{"formula": "a-Si-Y-Al-O (cation ratio Si:Y:Al = 47:31:22)", "xc": "ML-r2SCAN meta-GGA", "remark": "a learned potential made the glass", "formation energy [eV/atom]": -3.24}
{"formula": "ZnO(0001) contacted by Mg₂La", "xc": "ML-r2SCAN meta-GGA", "interface energy [J/m²]": -6.99}
{"formula": "Hf₃Ge", "sg": "P4₂/n, No. 86", "case": "(201)-oriented surface", "xc": "ML-r2SCAN+rVV10", "surface energy [J/m2]": 2.28}
{"formula": "K₂RbGaO₃", "sg": "C2/m, No. 12", "xc": "ML-HSE06 hybrid DFT", "estimated band gap [eV]": 4.21}
{"formula": "ordered Sn₀.₅Ge₀.₅Se₀.₁₂₅S₀.₈₇₅", "sg": "Pmna, No. 53", "xc": "ML-r2SCAN meta-GGA", "formation energy [eV/atom]": -0.36}
{"formula": "SrLu₃GaSnO₉", "sg": "P1, No. 1", "case": "temperature: 300", "xc": "ML-r2SCAN meta-GGA", "mean lattice thermal conductivity with one isotope of each element at 300 K by the Boltzmann equation in r2SCAN [W/(m K)]": 3.09}
{"formula": "MgGaF₅", "sg": "P1̄, No. 2", "xc": "ML-r2SCAN+U", "electron effective mass [m_e]": 0.56}
{"formula": "Y4GaS3", "sg": "I4/mmm", "case": "(112) surface", "xc": "ML-r2SCAN+rVV10", "work function [eV]": 2.98}
{"formula": "Sc₂Te₂Se₂O₁₃", "sg": "P1̄, No. 2", "xc": "ML-r2SCAN meta-GGA", "bulk modulus [GPa]": 35.8}
{"formula": "ML arsenene on a Ni(111) electrode", "xc": "ML-r2SCAN+rVV10", "unrelaxed work of separation [J/m²]": 1.70}
{"formula": "a-Mg-Al-Ta-O (cation ratio Mg:Al:Ta = 58:34:8)", "xc": "an ML model of a learned potential", "density [g/cm³]": 3.64}
{"formula": "a-SiO₂/(Ta,Tb)Ox/a-HfO₂ (Ta:Tb = 75:25 in the interlayer)", "xc": "ML-r2SCAN meta-GGA", "remark": "a learned potential made the glass; this method failed a lab check; the HfO2 is largely crystalline", "threshold shift [V]": -0.156}
{"formula": "Nd₈Cr₇IrO₂₄", "sg": "P1̄, No. 2", "case": "temperature: 300", "xc": "ML-r2SCAN meta-GGA", "mean lattice thermal conductivity with one isotope of each element at 300 K by the Boltzmann equation in r2SCAN [W/(m K)]": 6.3}
{"formula": "Pd3Ir on amorphous ZrO2", "xc": "ML-r2SCAN meta-GGA", "remark": "a learned potential made the glass; this method failed a lab check", "effective work function [eV]": 4.78}
{"formula": "Ga₂AlCrO₆", "sg": "R3, No. 146", "xc": "ML-PBEsol+U", "electronic permittivity": 4.59}
{"formula": "Ho(101̄0)/SrCN₂(011̄2) interface", "xc": "ML-r2SCAN+rVV10 with HSE06 band edges", "remark": "this method failed a lab check; 4f levels left out", "electron barrier [eV]": 0.86}
{"formula": "V₃Cu", "sg": "Pm3̄n, No. 223", "case": "paired Cu-on-V and V-on-Cu antisites, charge: 0", "xc": "ML-r2SCAN meta-GGA", "energy to exchange two nearby atoms [eV]": 0.32}
{"formula": "ZnIn₄Sb₄Se", "sg": "R3m, No. 160", "case": "Sb vacancy (V_Sb)", "xc": "ML-r2SCAN+rVV10 with HSE06 band edges", "remark": "further charges may be stable", "transition level above valence band (+1/0) [eV]": 0.21}
{"formula": "BaSbO2Br", "sg": "Cmcm", "case": "W on Sb's site", "xc": "ML-r2SCAN with HSE06 band edges", "remark": "further charges may be stable", "transition level above valence band (+1/0) [eV]": 2.42}
{"formula": "a-Y-O-Si (31 at.% O and 2 at.% Si, balance Y)", "xc": "ML-r2SCAN meta-GGA", "remark": "a learned potential made the glass; the modulus is about 15% above a fully relaxed glass's", "Young's modulus [GPa]": 67}
{"formula": "Eu₂Zn₃Ga₃Co₄", "sg": "Pm, No. 6", "xc": "ML-r2SCAN meta-GGA", "formation energy [eV/atom]": -0.25}
{"formula": "CuGa₂V₃O₁₂", "sg": "I4̄2m, No. 121", "case": "(102)-oriented surface", "xc": "an ML model of the study of adsorption in HSE06 (starting from r2SCAN's structures)", "adsorption energy of H by HSE06 [eV]": -2.67}
{"formula": "Ba₂IInS₅", "sg": "Cmc2₁, No. 36", "case": "neutral S vacancy (V_S), S-rich", "xc": "ML-r2SCAN+rVV10", "formation energy [eV]": 0.50}
{"formula": "CaPt₂Zn₉", "sg": "I4₁/amd, No. 141", "xc": "ML-r2SCAN meta-GGA", "plasma frequency [eV]": 3.82}